At the ML-r2SCAN+rVV10 level, monoclinic CH6N2 (space group P21/c) shows an electron band mass of 1.0 m_e.